Estimates for ideal, clean interfaces

According to estimated r2SCAN+rVV10, Ima2 Ba2In2O5(100) on F-43m SiC(100) has an ideal work of separation (W_sep) of 4 J m-2.
According to estimated r2SCAN+rVV10, Ni3N (0001)/Zr5Si3 (0001) has an ideal work of separation (W_sep) of 4.4 J m-2.
At the estimated r2SCAN+rVV10 level, Pt3Si (11-1)/SrCaSi (001) (remark: this method failed a lab check: work of separation) shows an ideal work of separation (W_sep) of 2.7 J m-2.
According to estimated r2SCAN+rVV10, GeSe (001)/Sr3V2O8 (01-12) has an ideal work of separation (W_sep) of 0.4 J m-2.
At the estimated r2SCAN+rVV10 level, HfMo2 (110)/Pt3Ge (112) shows an ideal work of separation (W_sep) of 5.5 J m-2.
At the estimated r2SCAN+rVV10 level, ZrSi (001)/Zr (10-11) shows an ideal work of separation (W_sep) of 3.2 J m-2.
At the estimated r2SCAN+rVV10 level, Ta3B2 (100)/Ti3AlC (111) shows an ideal work of separation (W_sep) of 5.2 J m-2.
According to estimated r2SCAN+rVV10, Fd-3m MgSc2S4(110) on Pnma GeSe(001) has an ideal work of separation (W_sep) of 0.5 J m-2.
At the estimated r2SCAN+rVV10 level, In2O3 (11−20) (corundum type) with an Au (111) overlayer (remark: this method failed a lab check: a work of adhesion's change between two substrates) shows a separation work of 1 J m-2.
At the estimated r2SCAN+rVV10 level, TaNi3 (010)/hexagonal CdSe (10-10) (remark: this method failed a lab check: work of separation) shows an ideal work of separation (W_sep) of 2.1 J m-2.
At the estimated r2SCAN+rVV10 level, P63/mmc Hf(10-10) on Pm-3m Ni3Ge(100) shows an ideal work of separation (W_sep) of 5.4 J m-2.
According to estimated r2SCAN+rVV10, MoSi2 (101)/Ag (110) has an ideal work of separation (W_sep) of 2.5 J m-2.
At the estimated r2SCAN+rVV10 level, Pt2Si (100)/MgH2 (100) (remark: this method failed a lab check: work of separation) shows an ideal work of separation (W_sep) of 1.7 J m-2.
At the estimated r2SCAN+rVV10 level, I4/mcm CoSn2(110) on Pm-3m PdCu3(111) shows an ideal work of separation (W_sep) of 2.4 J m-2.
According to estimated r2SCAN+rVV10, Sr-terminated cubic perovskite-structured SrMoO3 (001) with a Zn (0001) overlayer (remark: this method has passed no lab check, and failed one on pairs that react) has a separation work of 1 J m-2.
At the estimated r2SCAN+rVV10 level, LaZn5 (10-10)/ZrRu (100) shows an ideal work of separation (W_sep) of 3.9 J m-2.
According to estimated r2SCAN+rVV10, Y2C3 (100)/TaC (100) has an ideal work of separation (W_sep) of 1.7 J m-2.
According to estimated r2SCAN+rVV10, Pnma SrRuO3(010) on P-43m Cu3TaS4(100) (remark: this method failed a lab check: work of separation) has an ideal work of separation (W_sep) of 1.3 J m-2.
At the estimated r2SCAN+rVV10 level, Cs (100)/Ti3O (0001) shows an ideal work of separation (W_sep) of 0.8 J m-2.
According to estimated r2SCAN+rVV10, VH2 (111)/trigonal La2O3 (0001) (remark: this method failed a lab check: work of separation) has an ideal work of separation (W_sep) of 0.9 J m-2.
At the estimated r2SCAN+rVV10 level, Fm-3m ThN(111) on F-43m BP(110) (remark: this method failed a lab check: work of separation) shows an ideal work of separation (W_sep) of 3.2 J m-2.
According to estimated r2SCAN+rVV10, Pnma CaTiO3(010) on I-4 ZnGa2Te4(100) has an ideal work of separation (W_sep) of 0.3 J m-2.
At the estimated r2SCAN+rVV10 level, C2/m Ta2Te3(20-1) on Pnma BeAl2O4(100) (remark: this method failed a lab check: work of separation) shows an ideal work of separation (W_sep) of 0.5 J m-2.
According to estimated r2SCAN+rVV10, P6/mmm HfB2(10-11) on P-62m TaN(10-11) has an ideal work of separation (W_sep) of 3.5 J m-2.